Estimated by a model fitted to DFT

ML-r2SCAN gives Sb(Zr) diffusing via V(Zr) in the -3 charge state in ZrO2 in P42/nmc (tetragonal) a migration barrier of 3.04 eV.
ML-estimated r2SCAN gives the +1 state of Cu_int in Hf0.5Zr0.5O2 in hafnia's polar orthorhombic form, with Hf and Zr in alternate (001) planes a rate-limiting migration barrier of 1.22 eV.
ML-r2SCAN gives Fe_int with charge +1 in bulk 2H-WSe2 a migration enthalpy of 0.84 eV.
surrogate HSE06 predicts that the -2 state of Be_Zn bound to a nearest-neighbour Zn vacancy in zinc-blende ZnS has a migration barrier of 1.53 eV.
ML-HSE06 gives interstitial Cr atoms carrying total charge 0 in 3C-SiC a long-range migration barrier of 3.28 eV.
estimated HSE06 gives interstitially diffusing Re carrying total charge 0 in Cu2O in Pn-3m (cuprite) a migration barrier of 1.11 eV.
estimated HSE06 gives interstitially diffusing Au, q = +2 in Ga2O3 in C2/m (β-phase) a migration enthalpy of 0.68 eV.
surrogate HSE06 predicts that Sr on the Zn site paired with a Zn vacancy carrying total charge -2 in ZnO in P63mc (wurtzite) has a migration energy of 1.5 eV.
ML-r2SCAN gives iron migration by the interstitial mechanism in SnO in P4/nmm (tetragonal, charge +3) a migration enthalpy of 0.73 eV.
ML-r2SCAN gives O-site I with an adjacent O vacancy with charge +1 in SrTiO3 (tetragonal) a migration energy of 2.15 eV.
estimated r2SCAN gives vacancy-mediated S diffusion in Al2O3 in C2/m (θ-phase, on O's site, paired with a vacancy of O, charge -2) a migration barrier of 4.62 eV.
ML-predicted r2SCAN gives Ti interstitial in the +4 charge state in InGaAs2 (ordered zinc-blende) a migration enthalpy of 1.5 eV.